{"formula": "Tl₄CdIn₂Ag₇S₂", "sg": "Amm2, orthorhombic", "xc": "ML-DFT (PBEsol)", "Young's modulus [GPa]": 42}
{"formula": "Ni2HfTiO6", "sg": "R3", "xc": "ML-r²SCAN+U", "stiffness matrix element C13 [GPa]": 140}